compound	theory	remark	result
C2/c Nb2O5(100) on P-4m2 AlInP2(112) [zincblende (110)]	ML-r2SCAN+rVV10 with HSE06 band edges	-	conduction band offset Ec(Nb2O5) − Ec(AlInP2) -0.94 eV
tetragonal MgTa2O6(101) on top of tetragonal HfO2(101)	ML-r2SCAN+rVV10 with HSE06 band edges	-	conduction band offset Ec(MgTa2O6) − Ec(HfO2) -1.48 eV
Fm-3m Mg2Ge(110) on Fd-3m Si(110), fit 3	ML-r2SCAN+rVV10 with HSE06 band edges	-	conduction band offset Ec(Mg2Ge) − Ec(Si) -0.41 eV
tetragonal CuAlTe2(110) on top of rhombohedral LaAlO3(10-14)	ML-r2SCAN+rVV10 with HSE06 band edges	-	conduction band offset Ec(CuAlTe2) − Ec(LaAlO3) 0.32 eV
orthorhombic BiGaO3(001) on top of orthorhombic Bi2S3(100)	ML-r2SCAN+rVV10 with HSE06 band edges	-	conduction band offset Ec(BiGaO3) − Ec(Bi2S3) 0.41 eV
orthorhombic MoO3(100) on top of cubic AlP(110), lattice match 2	ML-r2SCAN+rVV10 with HSE06 band edges	-	conduction band offset Ec(MoO3) − Ec(AlP) -1.17 eV
trigonal Mg3Nb6O11(0001) on top of cubic Rb2O(110), lattice match 2	ML-r2SCAN+rVV10 with HSE06 band edges	-	conduction band offset Ec(Mg3Nb6O11) − Ec(Rb2O) -0.22 eV
trigonal Ge2Sb2Te5(0001) on top of hexagonal BaAl2O4(0001)	ML-r2SCAN+rVV10 with HSE06 band edges	-	conduction band offset Ec(Ge2Sb2Te5) − Ec(BaAl2O4) -3.22 eV
F-43m ZnS(110) on Fd-3m Si(100), fit 2	ML-r2SCAN+rVV10 with HSE06 band edges	-	conduction band offset Ec(ZnS) − Ec(Si) 0.64 eV
Pmc21 AlInN2(010) [wurtzite (10-10)] on P63/mmc MoSe2(0001)	ML-r2SCAN+rVV10 with HSE06 band edges	-	conduction band offset Ec(AlInN2) − Ec(MoSe2) 0.64 eV
hexagonal CaAgP(10-10) on top of rhombohedral Al2O3(0001)	ML-r2SCAN+rVV10 with HSE06 band edges	-	conduction band offset Ec(CaAgP) − Ec(Al2O3) -3.09 eV
Fd-3m Ge(110) on P212121 Ag2GeO3(001)	ML-r2SCAN+rVV10 with HSE06 band edges	-	conduction band offset Ec(Ge) − Ec(Ag2GeO3) 0.60 eV
cubic SiC2N4(110) on top of monoclinic AlGa3N4(010) [wurtzite (11-20)]	ML-r2SCAN+rVV10 with HSE06 band edges	-	conduction band offset Ec(SiC2N4) − Ec(AlGa3N4) 1.15 eV
I-42d CuGaTe2(110) on Fm-3m LiCl(100), fit 2	ML-r2SCAN+rVV10 with HSE06 band edges	-	conduction band offset Ec(CuGaTe2) − Ec(LiCl) -3.53 eV
cubic AlAs(110) on top of cubic ZnSe(100)	ML-r2SCAN+rVV10 with HSE06 band edges	-	conduction band offset Ec(AlAs) − Ec(ZnSe) 0.03 eV
tetragonal Zn3P2(100) on top of cubic BP(110)	ML-r2SCAN+rVV10 with HSE06 band edges	-	conduction band offset Ec(Zn3P2) − Ec(BP) -0.56 eV
I41/a SrMoO4(001) on Pmc21 InGaN2(100) [wurtzite (11-20)]	ML-r2SCAN+rVV10 with HSE06 band edges	-	conduction band offset Ec(SrMoO4) − Ec(InGaN2) 0.94 eV
P-4m2 AlInAs2(100) [zincblende (110)] on Pmmn CrSBr(001), fit 2	ML-r2SCAN+rVV10 with HSE06 band edges	-	conduction band offset Ec(AlInAs2) − Ec(CrSBr) 0.92 eV
Ima2 Ba2In2O5(100) on P42/mnm SnO2(101)	ML-r2SCAN+rVV10 with HSE06 band edges	-	conduction band offset Ec(Ba2In2O5) − Ec(SnO2) 1.57 eV
rhombohedral Sr3P2O8(0001) on top of cubic AgCl(100)	ML-r2SCAN+rVV10 with HSE06 band edges	-	conduction band offset Ec(Sr3P2O8) − Ec(AgCl) 4.08 eV
monoclinic PbTi3O7(100) on top of tetragonal Cu2ZnSnS4(100)	ML-r2SCAN+rVV10 with HSE06 band edges	-	conduction band offset Ec(PbTi3O7) − Ec(Cu2ZnSnS4) 2.08 eV
cubic CaTe(100) on top of cubic Ge(110)	ML-r2SCAN+rVV10 with HSE06 band edges	-	conduction band offset Ec(CaTe) − Ec(Ge) 0.14 eV
trigonal Sm2O2Se(01-11) on top of cubic BaSnO3(100)	ML-r2SCAN+rVV10 with HSE06 band edges	4f levels left out	conduction band offset Ec(Sm2O2Se) − Ec(BaSnO3) 2.41 eV
P212121 ZnO2H2(101) on R-3 ZnSnF6(01-12)	ML-r2SCAN+rVV10 with HSE06 band edges	-	conduction band offset Ec(ZnO2H2) − Ec(ZnSnF6) 1.25 eV